Estimated by a model fitted to DFT

{"formula": "o-hafnium(IV) oxide", "sg": "Pca21", "case": "Si on the Hf site neighboring Re on the Hf site (SiHf–ReHf)", "xc": "ML-predicted HSE06", "binding energy for (Re_Hf-Si_Hf)^{4-} from Re_Hf^{2-} + Si_Hf^{2-} (positive = bound) [eV]": -0.15}